Machine-learning estimates, not calculations

ML-r2SCAN+rVV10 predicts that Pm-3m AuZn(111) on P63/mmc Be(10-11) has a work of separation of 2.6 J/m².

ML-r2SCAN+rVV10 gives Pm-3m YAg(111) on P4/mbm Hf3Ge2(100) a work of separation of 2.7 J/m².

ML-r2SCAN+rVV10 predicts that bcc W(100) deposited on orthorhombic LiC(101) (remark: this method failed a lab check: work of separation) has a work of separation of 2.8 J/m².

ML-r2SCAN+rVV10 gives TiSi2(001) (Fddd) deposited on hexagonal HfB2(0001) a work of separation of 4.7 J/m².